Estimates from a network trained on simulations for possibly hypothetical materials (not first-principles results).

When Ba2PtAg3Sc4 (P-4m2) is calculated with ML-r²SCAN+rVV10, the absorption cross section per unit volume of a small sphere in water from 400 to 700 nm is 29 μm²/μm³. We ran ML-r²SCAN on Ca₂Pt₃AuC₄ (P4̄m2) and found that its absorption cross section per unit volume of a small sphere in water from 400 to 700 nm is 21 μm²/μm³.